Task: estimate the ML-r2SCAN0 result for Be₂₆YO₂₆N (#225).
Answer: heat of formation -2.89 eV atom⁻¹

Task: estimate the ML-r2SCAN with HSE06 band edges result for β-Ga₂O₃(100) with a V₂C overlayer (remark: this method failed a lab check).
Answer: n-type SBH 0.21 eV

Q: What does ML-r²SCAN give for Sr₃CaCo₃Ge₄Pt (#81)?
A: The G-modulus is 34.9 GPa.

Q: What does ML-r2SCAN+rVV10 give for a-Nb₁₈.₉Y₇.₂W₆.₅O₄₇.₂N₂₀.₂ (remark: a learned potential made the glass)?
A: The formation energy per atom is -2.42 eV atom⁻¹.

Q: What does ML-r²SCAN give for CaZn₂(101̄2) surface (#194)?
A: The electron work function is 2.88 eV.

Q: What does ML-r2SCAN+rVV10 with HSE06 band edges give for an Au(110) contact to ML PtS₂ (remark: this method failed a lab check)?
A: The n-type SBH is 0.84 eV.

Q: What does ML-HSE06 with spin–orbit coupling give for the GaSb₀.₈₁₂₅As₀.₁₈₇₅/CdS heterojunction, strained to Al₀.₃₁₂₅Ga₀.₆₈₇₅P (110) (remark: this method failed a lab check)?
A: The barrier height for holes going from GaAs₀.₁₈₇₅Sb₀.₈₁₂₅ to CdS is 2.24 eV.

Task: estimate the ML-r2SCAN+rVV10 result for Cs₂S (#62).
Answer: G-modulus 6.5 GPa

Q: What does ML-r²SCAN give for Y₆NiSi₂S₁₄ (#143)?
A: The heat of formation is -1.83 eV atom⁻¹.

Task: estimate the ML-r²SCAN result for Tb2ZrSb4Te3Se8 (P-3).
Answer: hole effective mass 0.74 m₀

Q: What does ML-r²SCAN give for CaC (#12)?
A: The mean linear CTE at 300 K is 14.8 ppm/K.

Q: What does ML-r²SCAN give for NiPd₃Ga₄ (#146)?
A: The bare plasma frequency ωpl is 4.19 eV.

Q: What does ML-r2SCAN+rVV10 with HSE06 band edges give for monolayer GeS on AuAl2(111) (remark: this method failed a lab check)?
A: The n-type SBH is 0.96 eV.

Q: What does an ML model of the study of adsorption in HSE06 (starting from r2SCAN's structures) give for the (001) surface of Be6ZnTi5 (Immm)?
A: The DFT-HSE06 adsorption energy of atomic sulfur is -3.69 eV.

Q: What does ML-r2SCAN+rVV10 with HSE06 band edges give for Ru(0001) on LiYF₄(101) (scheelite type)?
A: The n-type SBH is 4.27 eV.

Q: What does ML-r2SCAN+rVV10 with HSE06 band edges give for a Sn-site vacancy (V_{Sn}) in CaSnAs₂ (#122) (remark: further charges may be stable)?
A: The ε(+/0) − Ev is 0.24 eV.

Task: estimate the ML-r2SCAN with HSE06 band edges result for Li on Mg's site in CaMg2As2 (P-3m1) (remark: further charges may be stable).
Answer: ε(0/−) − Ev 0.03 eV

Task: estimate the ML-r²SCAN result for amorphous S88Sn8Si4 oxide (remark: a learned potential made the glass).
Answer: low-frequency dielectric constant 6.42

Task: estimate the ML-r²SCAN result for AlRuO₄ (#14).
Answer: average electron effective mass 2.19 m₀

Task: estimate the ML-HSE result for Ni₅(SeO₃)₄Br₂(0 1 0) surface (#2) (from the bulk band edges).
Answer: ionization potential 7.20 eV

Q: What does ML-r²SCAN give for GeSi(1 1 1) surface (#216)?
A: The surface energy σ is 1.54 J/m2.

Task: estimate the ML-r2SCAN with HSE06's shift result for amorphous La49Li20Al16B15 oxide (remark: a learned potential made the glass; this method failed a lab check).
Answer: predicted Tauc band gap 5.44 eV

Q: What does ML-r²SCAN give for Sr₃BiO₅ (#11)?
A: The mean linear CTE at 300 K is 11.7 ppm/K.

Q: What does ML-HSE give for Cs on the Cd site (Cs_{Cd}) in CsCdH₃ (#65) (remark: further charges may be stable)?
A: The ε(0/−) − Ev is 1.38 eV.